Surrogate-model predictions

When the cubic SrS (100)/wurtzite CuI (10-10) interface is calculated with ML-estimated r2SCAN+rVV10, the W_sep is 0.45 J m-2.